ML-r²SCAN+rVV10 predicts that a bilayer of YCBr (remark: this method failed a lab check) has a work of separation of 0.226 J/m².